Surrogate-model predictions

estimated HSE06 gives Lu substituting for Hf complexed with Ti substituting for Hf in ferroelectric orthorhombic HfO2 a binding energy Eb for (Lu_{Hf}–Ti_{Hf})[3-] from Lu_{Hf}[-] + Ti_{Hf}[2-] (positive = bound) of -0.26 eV.